ML estimates for real and hypothetical materials (not first-principles results).

[ML-r²SCAN] Nb3Sb2Te (space group R-3m): ρ(300 K) = 57 μΩ cm
[ML-PBEsol with spin–orbit coupling] CuGe (space group P213): ρ(300 K) = 22 μΩ cm
[ML-r²SCAN] Al6Ni2Sn3Y15 (space group P63/m): ρ(300 K) = 184 μΩ cm
[ML-r²SCAN] AsTa9 (space group P21): ρ(300 K) = 169 μΩ cm